Machine-learning estimates, not calculations

Within surrogate r²SCAN+rVV10, tetragonal strontium peroxide (001)/cubic calcium sulfide (100) is found to have a W_sep of 0.45 J/m^2.

Within surrogate r²SCAN+rVV10, orthorhombic LaAsTe(101)/monoclinic neodymium diselenide (100) is found to have a W_sep of 0.63 J/m^2.

Within surrogate r²SCAN+rVV10, cubic HfW2(111)/antifluorite diiridium phosphide (111) is found to have a W_sep of 5.11 J/m^2.

hexagonal niobium nitride (10-11)/cubic zinc selenide (110) was studied in surrogate r²SCAN+rVV10 (remark: this method failed a lab check: work of separation), where its W_sep equals 2.12 J/m^2.

Within surrogate r²SCAN+rVV10, bcc tungsten(110)/hexagonal sodium arsenide (0001) (remark: this method failed a lab check: work of separation) is found to have a W_sep of 1.1 J/m^2.

Within surrogate r²SCAN+rVV10, orthorhombic CaAg(001)/fcc silver(111) is found to have a W_sep of 1.83 J/m^2.

Within surrogate r²SCAN+rVV10, hexagonal tantalum disilicide (0001)/hexagonal hafnium(0001) is found to have a W_sep of 4.57 J/m^2.

a titanium nitride (001) coating on tungsten disilicide (101) was studied in surrogate r²SCAN+rVV10 (remark: this method has passed no lab check, and failed one on pairs that react), where its W_sep equals 1.82 J/m^2.

Pnma Ni3B(001) on Fddd InOF(100) was studied in surrogate r²SCAN+rVV10 (remark: this method failed a lab check: work of separation), where its W_sep equals 2.25 J/m^2.

Within surrogate r²SCAN+rVV10, cubic scandium monoselenide (100)/η′-Cu6Sn5(001) is found to have a W_sep of 1.07 J/m^2.

marcasite-type copper diselenide (010)/cubic TaIr3(111) was studied in surrogate r²SCAN+rVV10, where its W_sep equals 2.27 J/m^2.

Within surrogate r²SCAN+rVV10, P-4m2 Si3Ge(112) [diamond structure (110)] on Fd-3m MgSc2S4(110) is found to have a W_sep of 1.1 J/m^2.

hexagonal holmium(0001)/C15 ScNi2(111) was studied in surrogate r²SCAN+rVV10, where its W_sep equals 3.51 J/m^2.

Within surrogate r²SCAN+rVV10, half-Heusler lithium zinc phosphide (110)/hexagonal indium nitride (11-20) is found to have a W_sep of 1.06 J/m^2.

tetragonal molybdenum disilicide (001)/monoclinic SrBi2O4(100) was studied in surrogate r²SCAN+rVV10 (remark: this method failed a lab check: work of separation), where its W_sep equals 0.4 J/m^2.

Within surrogate r²SCAN+rVV10, cementite-type Cr3C(010)/L12 ThRh3(110) is found to have a W_sep of 5.4 J/m^2.

Pmmn CuTe(001) on Cmcm SrSn(001) was studied in surrogate r²SCAN+rVV10, where its W_sep equals 0.55 J/m^2.

Within surrogate r²SCAN+rVV10, anti-ThCr2Si2-type La2BiO2(103)/tantalum nitride (11-20) [P-62m] is found to have a W_sep of 1.45 J/m^2.

cubic TbHg(110)/C15 ZrW2(110) was studied in surrogate r²SCAN+rVV10, where its W_sep equals 3.41 J/m^2.

Within surrogate r²SCAN+rVV10, hexagonal LaGa2(0001)/cubic SrPd2(111) is found to have a W_sep of 2.14 J/m^2.

Within surrogate r²SCAN+rVV10, orthorhombic zirconium monosilicide (001)/orthorhombic aluminum titanate (010) (remark: this method failed a lab check: work of separation) is found to have a W_sep of 1.6 J/m^2.

Within surrogate r²SCAN+rVV10, Im-3m Nb(110) on Fm-3m ZrN(100) is found to have a W_sep of 3.09 J/m^2.

cubic yttrium nitride (100)/tetragonal AgLaOS(001) was studied in surrogate r²SCAN+rVV10, where its W_sep equals 1.53 J/m^2.

Within surrogate r²SCAN+rVV10, cubic V3Ge(100)/cubic scandium monosulfide (100) is found to have a W_sep of 1.77 J/m^2.

fcc aluminum(100)/fcc silver(100) was studied in surrogate r²SCAN+rVV10, where its W_sep equals 2.29 J/m^2.

Within surrogate r²SCAN+rVV10, a lithium(110) coating on lanthanum aluminate (10−14) (remark: this method failed a lab check: a work of adhesion's change between two substrates) is found to have a W_sep of 1.34 J/m^2.

Within surrogate r²SCAN+rVV10, tetragonal CoPt(100)/tetragonal K2HgO2(001) (remark: this method failed a lab check: work of separation) is found to have a W_sep of 0.49 J/m^2.

orthorhombic rhodium(III) sulfide (100)/zinc-blende aluminum antimonide (110) was studied in surrogate r²SCAN+rVV10, where its W_sep equals 1.12 J/m^2.

C40 niobium digermanide (10-10)/hexagonal strontium(10-11) was studied in surrogate r²SCAN+rVV10, where its W_sep equals 2.24 J/m^2.

Within surrogate r²SCAN+rVV10, P-6m2 LiPd(10-11) on Pm-3m RuAl(111) is found to have a W_sep of 3.12 J/m^2.

Within surrogate r²SCAN+rVV10, C15 YPt2(110)/rhombohedral sodium yttrium sulfide (10-14) (remark: this method failed a lab check: work of separation) is found to have a W_sep of 1.57 J/m^2.

Within surrogate r²SCAN+rVV10, P4/nmm SrHCl(001) on Pnma LaYO3(001) is found to have a W_sep of 0.61 J/m^2.